Estimated by a model fitted to DFT

When the Cr-Sn pair (Cr<sub>i</sub>–Sn<sub>C</sub>) in diamond (C) is calculated with ML-estimated HSE06 (remark: shallow levels aren't counted), the (2+/+) CTL above the VBM is 1.73 eV.
When the H-Ti pair (H<sub>i</sub>–Ti<sub>Al</sub>) in wurtzite AlN is calculated with ML-predicted HSE06, the E<sub>b</sub> for Fermi energy at mid-gap (positive if bound) is 0.56 eV.
When the Mn-Al pair (Mn<sub>i</sub>–Al<sub>Hf</sub>) in HfO<sub>2</sub> in Pca2<sub>1</sub>, #29 is calculated with estimated HSE06, the E<sub>b</sub> for Al<sub>Hf</sub>′ + Mn<sub>i</sub><sup>×</sup> -> (Al<sub>Hf</sub>-Mn<sub>i</sub>)′ (positive if bound) is 0.63 eV.
When the Mn-Hf pair (Mn<sub>Ga</sub>–Hf<sub>Ga</sub>) in wurtzite GaN in P6<sub>3</sub>mc, #186 is calculated with estimated HSE06, the E<sub>b</sub> for Hf<sub>Ga</sub><sup>•</sup> + Mn<sub>Ga</sub><sup>×</sup> -> (Hf<sub>Ga</sub>-Mn<sub>Ga</sub>)<sup>•</sup> (positive if bound) is 0.22 eV.
We ran surrogate HSE06 on Ta on Ga's site next to Te on As's site in zinc-blende GaAs in F-43m and found that its E<sub>b</sub> for Ta<sub>Ga</sub><sup>•</sup> + Te<sub>As</sub><sup>•</sup> -> (Ta<sub>Ga</sub>-Te<sub>As</sub>)<sup>••</sup> (positive if bound) is -0.24 eV.
When Al on Ge's site next to S on O's site in alpha-quartz GeO2 in P3121 is calculated with ML-estimated HSE06 (remark: shallow levels aren't counted), the (+/0) CTL below the CBM is 3.25 eV.
We ran surrogate HSE06 on the Mo-K pair (Mo<sub>Ga</sub>–K<sub>Ga</sub>) in monoclinic Ga<sub>2</sub>O<sub>3</sub> (remark: shallow levels aren't counted) and found that its (0/-) CTL above the VBM is 2.76 eV.
When B on Zn's site next to Ge on Zn's site in zinc-blende ZnSe in F-43m is calculated with estimated HSE06, the E<sub>b</sub> for B<sub>Zn</sub><sup>•</sup> + Ge<sub>Zn</sub><sup>••</sup> -> (B<sub>Zn</sub>-Ge<sub>Zn</sub>)<sup>•••</sup> (positive if bound) is -0.46 eV.
When the C-N pair (C<sub>i</sub>–N<sub>O</sub>) in HfZrO<sub>4</sub> in Pc, #7 (ordered alloy structure) is calculated with estimated HSE06 (remark: shallow levels aren't counted), the (+/-) CTL above the VBM is 3.5 eV.
When the Ti-S pair (Ti<sub>Si</sub>–S<sub>N</sub>) in β-Si<sub>3</sub>N<sub>4</sub> in P6<sub>3</sub>/m, #176 is calculated with surrogate HSE06 (remark: shallow levels aren't counted), the (+/0) CTL below the CBM is 3.18 eV.
When Hf on C's site next to interstitial Co in 4H-SiC in P63mc is calculated with ML-predicted HSE06, the E<sub>b</sub> for Hf<sub>C</sub><sup>••</sup> + Co<sub>i</sub><sup>•</sup> -> (Hf<sub>C</sub>-Co<sub>i</sub>)<sup>•••</sup> (positive if bound) is 0.1 eV.
When Cd on Si's site next to P on Si's site in Si2N2O in Cmc21 is calculated with surrogate HSE06 (remark: shallow levels aren't counted), the (0/-) CTL above the VBM is 1.6 eV.
We ran ML-estimated HSE06 on the Se–vacancy pair moving on the N sublattice in BN in P6<sub>3</sub>/mmc, #194 (hexagonal, charge state +2) and found that its migration barrier is 5.72 eV.
When Ba on In's site next to Sr on In's site in bixbyite In2O3 in Ia-3 is calculated with surrogate HSE06 (remark: shallow levels aren't counted), the (-/2-) CTL above the VBM is 1.38 eV.
We ran ML-predicted r2SCAN on Sb migration by the interstitial mechanism in CdTe in F-43m (zinc-blende, charge +1) and found that its migration barrier is 0.57 eV.
When the Na-Mg pair (Na<sub>i</sub>–Mg<sub>Y</sub>) in C-type Y<sub>2</sub>O<sub>3</sub> is calculated with estimated HSE06, the E<sub>b</sub> for Mg<sub>Y</sub>′ + Na<sub>i</sub><sup>•</sup> -> (Mg<sub>Y</sub>-Na<sub>i</sub>)<sup>×</sup> (positive if bound) is 0.75 eV.
We ran ML-estimated HSE06 on the K-Y pair (K<sub>i</sub>–Y<sub>B</sub>) in cubic BAs in F-43m, #216 and found that its E<sub>b</sub> for Fermi energy at the valence band edge (positive if bound) is 0.34 eV.
When the K-Re pair (K<sub>i</sub>–Re<sub>Al</sub>) in α-Al<sub>2</sub>O<sub>3</sub> in R-3c, #167 is calculated with estimated HSE06 (remark: shallow levels aren't counted), the (4+/3+) CTL above the VBM is 0.89 eV.
When Sn<sub>i</sub> diffusion in ZrSiO<sub>4</sub> in I4<sub>1</sub>/amd, #141 (zircon-type, charge state 0) is calculated with surrogate HSE06, the migration barrier is 0.39 eV.
When the Ni-Ti pair (Ni<sub>i</sub>–Ti<sub>Zn</sub>) in B4 ZnO is calculated with ML-predicted HSE06, the E<sub>b</sub> for Fermi energy at the valence band edge (positive if bound) is -1.9 eV.
When a vacancy of Cu next to interstitial Fe in Cu2O in Pn-3m is calculated with estimated HSE06, the E<sub>b</sub> for V<sub>Cu</sub>′ + Fe<sub>i</sub><sup>••</sup> -> (V<sub>Cu</sub>-Fe<sub>i</sub>)<sup>•</sup> (positive if bound) is 2.87 eV.
We ran estimated HSE06 on the Ti-La pair (Ti<sub>Sc</sub>–La<sub>Sc</sub>) in bixbyite Sc<sub>2</sub>O<sub>3</sub> and found that its E<sub>b</sub> for La<sub>Sc</sub><sup>×</sup> + Ti<sub>Sc</sub><sup>•</sup> -> (La<sub>Sc</sub>-Ti<sub>Sc</sub>)<sup>•</sup> (positive if bound) is 0.21 eV.
We ran surrogate HSE06 on the Sb-Ca pair (Sb<sub>Ga</sub>–Ca<sub>In</sub>) in InGaZnO<sub>4</sub> in P2/m, #10 (ordered alloy structure) and found that its E<sub>b</sub> for Ca<sub>In</sub>′ + Sb<sub>Ga</sub><sup>••</sup> -> (Ca<sub>In</sub>-Sb<sub>Ga</sub>)<sup>•</sup> (positive if bound) is 0.65 eV.
When the K-F pair (K<sub>i</sub>–F<sub>P</sub>) in 3C-GaP is calculated with ML-predicted HSE06, the E<sub>b</sub> for F<sub>P</sub><sup>••</sup> + K<sub>i</sub><sup>•</sup> -> (F<sub>P</sub>-K<sub>i</sub>)<sup>•••</sup> (positive if bound) is -0.39 eV.